Surrogate-model predictions

Crystal; Method; Remark; W_sep [J m-2]
film of hexagonal Y5Ge3(10-10) on cubic LaS(100); estimated r2SCAN+rVV10; -; 1.41
film of cubic HoTe(100) on orthorhombic TiSi(001); estimated r2SCAN+rVV10; -; 1.44
film of tetragonal CoPt(101) on orthorhombic Mo2C(101); estimated r2SCAN+rVV10; -; 3.71
film of cubic Ca(100) on orthorhombic CaZrO3(001); estimated r2SCAN+rVV10; this method failed a lab check: work of separation; 1.04
film of B20 PdGa(100) on β-CdUO4(010); estimated r2SCAN+rVV10; this method failed a lab check: work of separation; 0.98
film of cubic ZrRu(110) on tetragonal Ni3P(100); estimated r2SCAN+rVV10; -; 3.93
film of orthorhombic BaZnF4(110) on orthorhombic LaGaO3(100); estimated r2SCAN+rVV10; -; 1.46
film of tetragonal CuAu(101) on β-Mo2N(001); estimated r2SCAN+rVV10; -; 2.81
film of tetragonal Nb4O5(101) on trigonal La2O3(0001); estimated r2SCAN+rVV10; this method failed a lab check: work of separation; 1.79
I41md NbP(001) on P42/mnm SnO2(100); estimated r2SCAN+rVV10; this method failed a lab check: work of separation; 3.61
film of hcp Os(0001) on hexagonal Ta2AlC(0001); estimated r2SCAN+rVV10; -; 6.22
film of B2 TiTc(110) on tetragonal TiH2(112); estimated r2SCAN+rVV10; -; 3.86